compound; space group; functional; remark; result
Pm-3m TbHg(100) deposited on P6_3/mcm Zr5Si3(10-10); -; ML-r2SCAN+rVV10; this method failed a lab check; ideal work of separation (W_sep) 3.02 J m⁻²
CaLa3Ni8 (0001) surface; R3m, No. 160; ML-r2SCAN; -; work function φ 2.63 eV
Sr2LaIn3; Immm; ML-r2SCAN; -; plasma frequency ωp 2.99 eV
BaLiAlSi2; I-4m2; ML-r2SCAN; -; bulk modulus 52 GPa